# Neural-network predictions

Within ML-DFT-r2SCAN, As8Ge33Si16Te43 glass (remark: a learned potential made the glass) is found to have a static relative permittivity of 21.
Al0.49La0.29Ba0.22O1.39 glass was studied in ML-DFT-r2SCAN (remark: a learned potential made the glass), where its static relative permittivity equals 15.
Within ML-DFT-r2SCAN, Pb0.42W0.24Li0.2La0.14O1.45 glass (remark: a learned potential made the glass) is found to have a static relative permittivity of 19.
amorphous Si39B35K26 oxide was studied in ML-DFT-r2SCAN (remark: a learned potential made the glass), where its static relative permittivity equals 5.1.
Within ML-DFT-r2SCAN, HfAlZrOxNy glass (Hf:Al:Zr = 65:28:7, O:N = 72:28) (remark: a learned potential made the glass) is found to have a static relative permittivity of 19.
Within ML-DFT-r2SCAN, As35S45Sb8Se12 glass (remark: a learned potential made the glass) is found to have a static relative permittivity of 12.
Mg0.72In0.21Hf0.07O1.175 glass was studied in ML-DFT-r2SCAN (remark: a learned potential made the glass), where its static relative permittivity equals 13.
Within ML-DFT-r2SCAN, Zn0.43Sn0.22Ga0.21W0.14O1.605 glass (remark: a learned potential made the glass) is found to have a static relative permittivity of 14.
Nb0.81Ti0.19O2.405 glass was studied in ML-DFT-r2SCAN (remark: a learned potential made the glass), where its static relative permittivity equals 26.
Al0.57Hf0.25Ge0.18O1.715 glass was studied in ML-DFT-r2SCAN (remark: a learned potential made the glass), where its static relative permittivity equals 11.
amorphous B87Te7Ta6 oxide was studied in ML-DFT-r2SCAN (remark: a learned potential made the glass), where its static relative permittivity equals 4.9.
BBiMgOxNy glass (B:Bi:Mg = 37:36:27, O:N = 53:47) was studied in ML-DFT-r2SCAN (remark: a learned potential made the glass), where its static relative permittivity equals 15.
SiBOxNy glass (Si:B = 59:41, O:N = 80:20) was studied in ML-DFT-r2SCAN (remark: a learned potential made the glass), where its static relative permittivity equals 4.2.
La0.74Hf0.26O1.63 glass was studied in ML-DFT-r2SCAN (remark: a learned potential made the glass), where its static relative permittivity equals 25.
AlLaOxNy glass (Al:La = 51:49, O:N = 80:20) was studied in ML-DFT-r2SCAN (remark: a learned potential made the glass), where its static relative permittivity equals 18.
Within ML-DFT-r2SCAN, AlSiOxNy glass (Al:Si = 75:25, O:N = 60:40) (remark: a learned potential made the glass) is found to have a static relative permittivity of 9.
Within ML-DFT-r2SCAN, Sn0.63In0.32Ge0.05O1.84 glass (remark: a learned potential made the glass) is found to have a static relative permittivity of 15.
Ge0.39Ta0.28Mg0.27Si0.06O1.87 glass was studied in ML-DFT-r2SCAN (remark: a learned potential made the glass), where its static relative permittivity equals 11.
Within ML-DFT-r2SCAN, Ge39S23Se5Te33 glass (remark: a learned potential made the glass) is found to have a static relative permittivity of 17.
Within ML-DFT-r2SCAN, Ga14In41Se45 glass (remark: a learned potential made the glass) is found to have a static relative permittivity of 22.
Si0.63B0.27Li0.1O1.715 glass was studied in ML-DFT-r2SCAN (remark: a learned potential made the glass), where its static relative permittivity equals 4.1.
Within ML-DFT-r2SCAN, amorphous Ga43Se32Te25 (remark: a learned potential made the glass) is found to have a static relative permittivity of 14.
Within ML-DFT-r2SCAN, amorphous Hf48Si37Ti15 oxide (remark: a learned potential made the glass) is found to have a static relative permittivity of 12.
PAlOxNy glass (P:Al = 75:25, O:N = 95:5) was studied in ML-DFT-r2SCAN (remark: a learned potential made the glass), where its static relative permittivity equals 4.6.
Zn0.55W0.23Sn0.22O1.68 glass was studied in ML-DFT-r2SCAN (remark: a learned potential made the glass), where its static relative permittivity equals 14.
La0.72Al0.15Zr0.13O1.565 glass was studied in ML-DFT-r2SCAN (remark: a learned potential made the glass), where its static relative permittivity equals 24.
Within ML-DFT-r2SCAN, amorphous Hf49Nb23Ir15La13 oxide (remark: a learned potential made the glass) is found to have a static relative permittivity of 20.
H40O12Si48 glass (1.826 g/cm3) was studied in ML-DFT-r2SCAN (remark: a learned potential made the glass), where its static relative permittivity equals 7.1.
Within ML-DFT-r2SCAN, amorphous Sb37In34Si16Ga13 oxide (remark: a learned potential made the glass) is found to have a static relative permittivity of 13.
Within ML-DFT-r2SCAN, amorphous B52Si33Hf15 oxide (remark: a learned potential made the glass) is found to have a static relative permittivity of 5.0.
amorphous Si74Hf26 oxynitride with 29% N was studied in ML-DFT-r2SCAN (remark: a learned potential made the glass), where its static relative permittivity equals 8.
Hf0.58Al0.28Y0.14O1.79 glass was studied in ML-DFT-r2SCAN (remark: a learned potential made the glass), where its static relative permittivity equals 17.